Neural-network predictions for known or invented materials.

Within ML-HSE06+SOC, the In0.1875Ga0.8125As0.5625P0.4375/Al0.0625Ga0.9375As0.1875P0.8125 heterojunction, coherently strained to (001)-oriented GaAs (remark: this method failed a lab check) is found to have a valence band offset ΔE_v (positive if lower in Al0.0625Ga0.9375As0.1875P0.8125) of 0.09 eV. NiSb2TeO9 (space group Pnma) was studied in ML-DFT-HSE06, where its estimated E_g equals 2.23 eV. Within ML-r²SCAN+rVV10 with HSE06 band edges, Au(111) (Fm-3m) on top of Sc4C3(110) (I-43d), lattice match 2 (remark: this method failed a lab check) is found to have a Schottky barrier to the conduction band of 1.01 eV. Within ML-r²SCAN+rVV10, Pb(111) on Ta-ended TaB2(0001) (aluminium diboride structure) (remark: this method failed a lab check) is found to have a reversible work per unit area to separate the interface into two free surfaces of 2.72 J/m2.